Formula & Space group & Case & Theory & Ionization energy [eV] \\
\hline
orthorhombic MnFeZr2O5N (010) & Cmce, no. 64 & - & ML-r2SCAN+U & 5.0 \\
orthorhombic Mo2SO9 (010) & Iba2, no. 45 & - & ML-DFT (r2SCAN) & 8.6 \\
orthorhombic Ca2MgHg6Se9 (100) & Imm2, no. 44 & - & ML-DFT (r2SCAN) & 5.8 \\
triclinic SrTaO2N (1-11) & P1, no. 1 & - & ML-DFT (r2SCAN) & 5.2 \\
triclinic Mn5O9 (01-1) & P-1, no. 2 & - & ML-r2SCAN+U & 6.5 \\
tetragonal Al2SnTe4 (110) & I422, no. 97 & - & ML-DFT (r2SCAN) & 5.2 \\
orthorhombic BeZn2Te2S (110) & Cmc21, no. 36 & - & ML-r2SCAN+rVV10 & 5.8 \\
Rb2CdCS4 & I-42m & (110) surface & ML-DFT (r2SCAN) & 3.8 \\